TlSc2IO8 in Cmmm; ML-HSE06; ε_∞: 4.1
K2NaInP2 in Ibam, No. 72, (010) facet, from the bulk band edges; ML-r2SCAN+rVV10; VBM depth below vacuum: 2.3 eV
Zr2Ga3Tl3 in Pmmm, No. 47; ML-r2SCAN; plasma frequency: 5.4 eV
Ga2C3N6 in R-3c, (11-20) surface; ML-r2SCAN; VBM depth below vacuum: 6.7 eV
Mg3SnSe4 in Pmn21, No. 31; ML-HSE06; predicted band gap: 2.4 eV
Ba0.5Pb0.5TiO3/BiGaO3, strained to SrTiO3 (001); an ML model of a dielectric-dependent hybrid with spin–orbit coupling (remark: this method failed a lab check); conduction-band offset (BiGaO3 minus Ba0.5Pb0.5TiO3): 0.7 eV
a-(P2O5)0.587(SrO)0.413; ML-r2SCAN+rVV10 (remark: a learned potential made the glass); formation energy per atom: -2.6 eV per atom
Sc11AlFe2Co7 in Immm, No. 71; ML-r2SCAN; G: 55 GPa
a-Ge17P19Se64; ML-r2SCAN with HSE06's shift (remark: a learned potential made the glass; this method failed a lab check); predicted Tauc gap: 1.7 eV
AgGaSe2(101) (I-42d)/ZrSiO4(100) (I41/amd) interface; ML-r2SCAN+rVV10 (remark: this method failed a lab check); separation work: 0.5 J m⁻²
CaGeSe2 in Pm; ML-r2SCAN+rVV10, over all directions; electron effective mass: 0.27 m₀
ScMnTl3F12 in P1, No. 1; ML-r2SCAN+U; heat of formation: -2.7 eV per atom
K2S(110) (Fm-3m)/CaPdF6(01-12) (R-3); ML-r2SCAN+rVV10 with HSE06 band edges; valence-band offset (K2S minus CaPdF6): 2.9 eV
a-In62Hf7S31; ML-r2SCAN+rVV10 (remark: a learned potential made the glass); formation energy per atom: -0.4 eV per atom
a-(ZrO2)0.412(BaO)0.338(La2O3)0.125(Lu2O3)0.125; ML-r2SCAN+rVV10 (remark: a learned potential made the glass); Young's modulus of elasticity: 78 GPa
Sb on O-terminated diamond(001); ML-r2SCAN; interfacial energy per unit area (γ_int): -1.4 J m⁻²
KNi2Cr2SbSi2O12 in C2, No. 5; ML-r2SCAN+U; G: 46 GPa
MnZnCo6Te8 in P-43m, No. 215, at 300 K; ML-r2SCAN; isotopically pure κ_ph: 7 W m-1 K-1
VSe2/ML GeS; ML-r2SCAN+rVV10; W_ad (unrelaxed): 0.3 J m⁻²
SmNiB4 in I4/mmm, No. 139; ML-r2SCAN; G: 151 GPa
Ba4Mo3S7 in Fm-3m, No. 225, S self-interstitial (S_i); ML-r2SCAN+rVV10 with HSE06 band edges (remark: further charges may be stable); transition level ε(0/+1) measured from the VBM: 0.2 eV
PtS (platinum monosulfide) in P42/m, No. 84, interstitial Cu (Cu_i), in the growth that favours it most; ML-r2SCAN with HSE06 band edges (remark: further charges may be stable); defect formation energy at mid-gap: 1.1 eV
Pmmn Cu3Ge(100) on I41/amd TiO2(101); ML-r2SCAN+rVV10 (remark: this method failed a lab check); separation work: 0.6 J m⁻²
NaInSnSe4 in I-4, No. 82, Na self-interstitial (Na_i); an ML model of the study of a defect (r2SCAN, against HSE06's band edges) (remark: further charges may be stable); defect formation energy at mid-gap under the most favorable growth conditions: 0.1 eV
RaCr2VO6 in Cmcm, No. 63; ML-r2SCAN+U; heat of formation: -2.6 eV per atom
Dy2MnC4 in Ibam; ML-r2SCAN; heat of formation: -0.4 eV per atom
Sc6Ti2PtO15 in P-42c, No. 112, (101) facet; ML-r2SCAN; VBM depth below vacuum: 6.0 eV
Rb3CeSc2Se6 in P1; ML-r2SCAN+rVV10; hole mass: 48 m₀
CaDy2Mo2WN6 in Cmcm, No. 63; ML-r2SCAN; heat of formation: -1.2 eV per atom
Ba2YInSe5 in Cmc21; ML-r2SCAN+rVV10; electron effective mass: 0.27 m₀
bilayer of Na2WSe4; ML-r2SCAN+rVV10 (remark: this method failed a lab check); interfacial work of separation: 0.24 J m⁻²
amorphous Al50Ca38Si12 oxide; ML-r2SCAN+rVV10 (remark: a learned potential made the glass); formation energy per atom: -3.3 eV per atom